Machine-learning estimates, not calculations

We ran estimated r2SCAN+rVV10 on Pm-3m PbTiO3(100) on Fd-3m ZnAl2O4(100) and found that its work per unit area to separate the interface into two free surfaces is 2.42 J/m2.
We ran estimated r2SCAN+rVV10 on cubic ZrMo2(111) on a B2 ErMg(111) substrate and found that its work per unit area to separate the interface into two free surfaces is 4.07 J/m2.
We ran estimated r2SCAN+rVV10 on orthorhombic Ti6Ge5(010) on a cubic HfW2(110) substrate and found that its work per unit area to separate the interface into two free surfaces is 4.97 J/m2.
We ran estimated r2SCAN+rVV10 on Fd-3m Si(100) on I41/amd BaCu2O2(001) and found that its work per unit area to separate the interface into two free surfaces is 2.32 J/m2.
When cubic PbTe(100) on a cubic Mg3NF3(100) substrate is calculated with estimated r2SCAN+rVV10, the work per unit area to separate the interface into two free surfaces is 0.43 J/m2.
When Cu3Au(111) on BaWO4(001) (scheelite structure) is calculated with estimated r2SCAN+rVV10 (remark: this method failed a lab check: a work of adhesion's change between two substrates), the reversible work per unit area to separate the interface into two free surfaces is 0.58 J/m2.
When Pmmn Cu3Sn(100) on Fm-3m Cs2GeF6(111) is calculated with estimated r2SCAN+rVV10 (remark: this method failed a lab check: work of separation), the work per unit area to separate the interface into two free surfaces is 0.25 J/m2.
We ran estimated r2SCAN+rVV10 on cubic YMg(100) on a cubic NiAl(110) substrate and found that its work per unit area to separate the interface into two free surfaces is 2.61 J/m2.
When P-6m2 TaN(10-10) on R-3m CuFeO2(01-12) is calculated with estimated r2SCAN+rVV10 (remark: this method failed a lab check: work of separation), the work per unit area to separate the interface into two free surfaces is 2.4 J/m2.
When the TiSi2(001) (C49 type)–Al(111) interface is calculated with estimated r2SCAN+rVV10 (remark: this method has passed no lab check, and failed one on pairs that react), the reversible work per unit area to separate the interface into two free surfaces is 2.08 J/m2.
When A15 Nb3Te(100) on an orthorhombic CsO(010) substrate is calculated with estimated r2SCAN+rVV10 (remark: this method failed a lab check: work of separation), the work per unit area to separate the interface into two free surfaces is 1.57 J/m2.
We ran estimated r2SCAN+rVV10 on hexagonal Ta2GaC(0001) on a fcc Rh(111) substrate and found that its work per unit area to separate the interface into two free surfaces is 6.28 J/m2.
We ran estimated r2SCAN+rVV10 on fcc Ag(111) on an orthorhombic Ta5B6(010) substrate and found that its work per unit area to separate the interface into two free surfaces is 2.86 J/m2.
We ran estimated r2SCAN+rVV10 on rhombohedral Bi2Te2S(0001) on an orthorhombic NaAlF4(010) substrate and found that its work per unit area to separate the interface into two free surfaces is 0.21 J/m2.
When P63/mmc Co(10-10) on R-3 Pd20Te7(01-12) is calculated with estimated r2SCAN+rVV10, the work per unit area to separate the interface into two free surfaces is 2.72 J/m2.
When C40 NbGe2(0001) on a rock-salt ThSe(100) substrate is calculated with estimated r2SCAN+rVV10, the work per unit area to separate the interface into two free surfaces is 2.07 J/m2.